Learned estimates of DFT results for materials that may not exist.

When amorphous Si81La17Ti2 oxide is calculated with ML-r2SCAN meta-GGA (remark: a learned potential made the glass), the per-atom formation energy is -3.1 eV atom⁻¹.

We ran ML-r2SCAN meta-GGA on a-Ta-Al-La-O (cation ratio Ta:Al:La = 67:23:10) (remark: a learned potential made the glass) and found that its per-atom formation energy is -3.0 eV atom⁻¹.

We ran ML-r2SCAN meta-GGA on amorphous Ti76Sc18Sb6 oxide (remark: a learned potential made the glass) and found that its per-atom formation energy is -2.8 eV atom⁻¹.

When amorphous germanium-silicon-tellurium-selenium-sulfur (16 at.% Ge, 7 at.% Si, 54 at.% Te, 11 at.% Se and 12 at.% S) is calculated with ML-r²SCAN+D3 (remark: a learned potential made the glass), the per-atom formation energy is -0.1 eV atom⁻¹.

When amorphous La54Si22Ta13Al11 oxide is calculated with ML-r2SCAN meta-GGA (remark: a learned potential made the glass), the per-atom formation energy is -3.4 eV atom⁻¹.

We ran ML-r2SCAN meta-GGA on a-(Ga$_{0.81}$La$_{0.1}$Y$_{0.09}$)$_2$O$_3$ (remark: a learned potential made the glass) and found that its per-atom formation energy is -2.5 eV atom⁻¹.

When a-Si-La-Y-O (cation ratio Si:La:Y = 41:38:21) is calculated with ML-r2SCAN meta-GGA (remark: a learned potential made the glass), the per-atom formation energy is -3.5 eV atom⁻¹.

We ran ML-r2SCAN meta-GGA on a-Sc-Al-Si-O (cation ratio Sc:Al:Si = 40:37:23) (remark: a learned potential made the glass) and found that its per-atom formation energy is -3.3 eV atom⁻¹.

We ran ML-r2SCAN meta-GGA on a-(Ga$_{0.73}$La$_{0.27}$)$_2$O$_3$ (remark: a learned potential made the glass) and found that its per-atom formation energy is -2.6 eV atom⁻¹.

When glassy La0.67Si0.33O0.92N0.5 is calculated with ML-r2SCAN meta-GGA (remark: a learned potential made the glass), the per-atom formation energy is -2.7 eV atom⁻¹.

When amorphous arsenic-tellurium-sulfur (38 at.% As, 6 at.% Te and 56 at.% S) is calculated with ML-r²SCAN+D3 (remark: a learned potential made the glass), the per-atom formation energy is 0.0 eV atom⁻¹.

We ran ML-r²SCAN+D3 on amorphous gallium-germanium-arsenic-selenium (18 at.% Ga, 10 at.% Ge, 6 at.% As and 66 at.% Se) (remark: a learned potential made the glass) and found that its per-atom formation energy is -0.3 eV atom⁻¹.